Surrogate-model predictions

KMgH3(100) [Pm-3m] with an In(101) [I4/mmm] overlayer by ML-predicted r2SCAN+rVV10 (remark: this method failed a lab check: work of separation) => work of separation W_sep 0.39 J m-2
Im-3m Ta(110) on C2/m Zn2V2O7(110) by ML-predicted r2SCAN+rVV10 (remark: this method failed a lab check: work of separation) => work of separation W_sep 3.13 J m-2
Co2FeSi(100) [Fm-3m] with a Rh(100) [Fm-3m] overlayer by ML-predicted r2SCAN+rVV10 => work of separation W_sep 6.27 J m-2
ZrTe5(010) [Cmcm] with a VB2(10-11) [P6/mmm] overlayer by ML-predicted r2SCAN+rVV10 => work of separation W_sep 0.67 J m-2
PbTiO3(100) [P4mm] with a Gd2BiO2(101) [I4/mmm] overlayer by ML-predicted r2SCAN+rVV10 (remark: this method failed a lab check: work of separation) => work of separation W_sep 2.07 J m-2
Pd(110) [Fm-3m] with a BaMoO3(111) [Pm-3m] overlayer by ML-predicted r2SCAN+rVV10 => work of separation W_sep 3.74 J m-2
YGa2(10-11) [P6/mmm] with an YB2(10-10) [P6/mmm] overlayer by ML-predicted r2SCAN+rVV10 => work of separation W_sep 3.47 J m-2
Cmcm YGe(111) on Pnma PtGe(001) by ML-predicted r2SCAN+rVV10 => work of separation W_sep 2.19 J m-2
Pm-3m HoTl(110) on R-3m B6As(10-11) by ML-predicted r2SCAN+rVV10 (remark: this method failed a lab check: work of separation) => work of separation W_sep 2.8 J m-2
CsPbBr3(110) [Pm-3m] with a MgAl2O4(110) [Fd-3m] overlayer by ML-predicted r2SCAN+rVV10 => work of separation W_sep 0.66 J m-2
CaPtO3(110) [Cmcm] with an Ir3Ge7(110) [Im-3m] overlayer by ML-predicted r2SCAN+rVV10 (remark: this method failed a lab check: work of separation) => work of separation W_sep 2.72 J m-2
Hf(0001) on Ti-ended CaTiO3(010) (orthorhombic perovskite structure) by ML-predicted r2SCAN+rVV10 (remark: this method failed a lab check: a work of adhesion's change between two substrates) => work of separation W_sep 2.83 J m-2
Ni3Si(110) [Pm-3m] with a K(110) [Im-3m] overlayer by ML-predicted r2SCAN+rVV10 => work of separation W_sep 1.24 J m-2
Zr(10-10) [P63/mmc] with a Nb3Sn(100) [Pm-3n] overlayer by ML-predicted r2SCAN+rVV10 => work of separation W_sep 4.09 J m-2
TiH2(101) [I4/mmm] with a ScGe(111) [Cmcm] overlayer by ML-predicted r2SCAN+rVV10 => work of separation W_sep 1.78 J m-2
I4/mmm SrGa4(101) on Fm-3m YH2(110) by ML-predicted r2SCAN+rVV10 => work of separation W_sep 1.59 J m-2